Q: What does ML-r2SCAN+rVV10 give for Zn(0001) on Ga2O3(0001) (corundum structure) (remark: this method failed a lab check)?
A: The work of separation is 0.90 J/m2.

Task: estimate the ML-r2SCAN+rVV10 result for Nb₂O₅(111) covered by Al(001) (remark: this method failed a lab check).
Answer: work of separation 1.13 J/m2

Task: estimate the ML-r2SCAN+rVV10 result for YF₃(111) covered by Cr(110) (remark: this method failed a lab check).
Answer: work of separation 0.96 J/m2

Q: What does ML-r2SCAN+rVV10 give for AlN(112̄0) covered by RuAl(110) (remark: this method failed a lab check)?
A: The work of separation is 2.35 J/m2.